Within ML-r2SCAN shifted to the HSE06 gap, GeRhTe in P2_1/c, no. 14 is found to have a 589 nm refractive index of 4.84. natroxalate (C2Na2O4) was studied in ML-HSE06, where its reflectivity below the band gap equals 0.0419. Within ML-r2SCAN, CaLa3Ni18Pr2 in R3, no. 146 is found to have an atomization energy per atom with SOC of 4.57 eV per atom. Cs3Sb2I9 in P-3m1 was studied in ML-r2SCAN+rVV10, where its valence-band hole effective mass within the ab plane equals 1.25 m_0. amorphous (SiO2)0.857(CaO)0.122(P2O5)0.02 was studied in ML-r2SCAN+rVV10 (remark: a learned potential made the glass), where its average cation CN equals 4.19. Within ML-r2SCAN+rVV10, a PtSn(10-10) [P6_3/mmc]/SiGe(110) [F-43m] stack is found to have a potential step due to the interface dipole of -0.51 eV. La3Pt2 in R-3 was studied in ML-r2SCAN, where its transverse acoustic velocity equals 1.102 km s⁻¹. C20H24N4S6 in P-1 was studied in ML-r2SCAN+rVV10, where its predicted E_g^dir equals 2.10 eV. CaF8LiPa in I-4, no. 82 was studied in ML-r2SCAN shifted to the HSE06 gap, where its predicted absorption onset relative to the band gap equals 0.060 eV. Within ML-r2SCAN, LiO8P2Sb in R-3, no. 148 is found to have a Debye temperature from the mean lattice vibrational frequency of 968 K. Cr2PoTe2 in P-1, no. 2 was studied in ML-r2SCAN, where its daylight transmittance of a 10 nm film equals 39.5 %. Within ML-r2SCAN, HfPd5Zn4 in P4/mmm (remark: probably metallic, and in good metals electrons carry most of the heat) is found to have a minimum lattice thermal conductivity of 0.805 W/(m K). Within ML-r2SCAN+U, Ca2MnFeSe2O11 in C2/m is found to have an energy difference from the first conduction band to the next with the same spin of 0.15 eV. Within ML-r2SCAN, MnMgC2 in P63/mmc is found to have a density of 4.08 g/cm³. ZnIn2SnN4 in I-42m was studied in ML-r2SCAN, where its phonon free energy at 600 K equals -60 meV per atom. AuGaLa in Cmcm, no. 63 was studied in ML-r2SCAN, where its reflectance (λ = 550 nm) equals 53.6 %.